Machine-learning estimates (not first-principles results)

At the ML-hybrid DFT (HSE06) level, melt-quenched amorphous As21Ge18Si19S38Se4 (remark: a learned potential made the glass) shows an estimated electronic band gap ignoring tail states of 2.27 eV.